Estimates for ideal, clean interfaces

According to estimated r2SCAN+rVV10, cubic YH$_2$(110) grown on cubic MgAg(110) has an interfacial work of separation of 1.38 J m-2.

According to estimated r2SCAN+rVV10, cubic Ir(110) grown on orthorhombic Cu$_3$Ge(001) has an interfacial work of separation of 4.1 J m-2.

At the estimated r2SCAN+rVV10 level, cubic KMgF$_3$(100) grown on rhombohedral CaGa$_2$As$_2$(10$\bar{1}$4) shows an interfacial work of separation of 0.64 J m-2.

According to estimated r2SCAN+rVV10, tetragonal ZrO$_2$(101) grown on tetragonal PtS(110) has an interfacial work of separation of 0.82 J m-2.

At the estimated r2SCAN+rVV10 level, fluorite-type NiSi$_2$(111) grown on cubic Ar(111) (remark: this method failed a lab check: work of separation) shows an interfacial work of separation of 0.18 J m-2.

According to estimated r2SCAN+rVV10, P63/mcm Hf5Si3(10-10) on I4/mcm Mo2B(211) has an interfacial work of separation of 4.52 J m-2.

According to estimated r2SCAN+rVV10, tetragonal CuAlSe$_2$(101) grown on cubic KZnF$_3$(110) has an interfacial work of separation of 1.13 J m-2.

According to estimated r2SCAN+rVV10, orthorhombic OsP$_2$(010) grown on monoclinic ZrS$_3$(001) has an interfacial work of separation of 0.45 J m-2.